Within ML-r²SCAN, Mg in an hcp Co matrix (T = 750 K) is found to have an intergranular segregation free energy of -0.5 eV.
Within ML-HSE06, Zr$_{2}$SiO$_{6}$ (space group I4$_{1}$/a) is found to have a predicted band gap E$_{g}$ of 5.7 eV.
Within ML-r2SCAN+U, LaZnAl3O7 (space group Cmme) is found to have an effective mass of a hole (m*$_{h}$) of 2.7 m₀.
Within ML-r2SCAN+U, MnFeAgGe$_{2}$O$_{8}$ (space group R3) is found to have a modulus of rigidity (G) of 62 GPa.